Calculated results with some random noise added

approximate HSE06 gives the 1NN complex of La substituting for Hf with F on the O sublattice in monoclinic HfO2 a charge-neutral pair binding energy of 5.07 eV.